Sc21Ga18CoMo21Rh3 in P-6m2 / ML-r2SCAN meta-GGA / interband ε2 (5 eV): 9.3
Ba2Pd6CoGe in C2/m / ML-r2SCAN meta-GGA / interband ε2 (5 eV): 4.55
BaPdIn2Ge in I4mm / ML-r2SCAN meta-GGA / interband ε2 (5 eV): 5.72
RuCu6 in Cmcm / ML-r2SCAN meta-GGA / interband ε2 (5 eV): 5.94
Ca2NiPt3 in Fmmm / ML-r2SCAN meta-GGA / interband ε2 (5 eV): 5.46
Pr3V8Ni8Pt6Au6 in P1 / ML-r2SCAN meta-GGA / interband ε2 (5 eV): 7.89
Sc2NbW in Imma / ML-r2SCAN meta-GGA / interband ε2 (5 eV): 10.0
Ba2MgPt2Ga3 in Imm2 / ML-r2SCAN meta-GGA / interband ε2 (5 eV): 5.16
AgVSe3 in Cmcm / ML-r2SCAN meta-GGA / interband ε2 (5 eV): 8.6
Sr2Te in P-6m2 / ML-r²SCAN+rVV10 / interband ε2 (5 eV): 4.74
Mg2GaAs in R-3m / ML-r2SCAN meta-GGA / interband ε2 (5 eV): 9.8
ZrPtB4 in Pbam / ML-r2SCAN meta-GGA / interband ε2 (5 eV): 9.4
Au7Al in Fm-3m / ML-r2SCAN meta-GGA / interband ε2 (5 eV): 4.91
Y2Zn3Sn3 in Fm-3m / ML-r2SCAN meta-GGA / interband ε2 (5 eV): 6.35
magnesium silver antimonide in Fddd / ML-r²SCAN+rVV10 / interband ε2 (5 eV): 5.89
YVB4 in P6/mmm / ML-r2SCAN meta-GGA / interband ε2 (5 eV): 8.15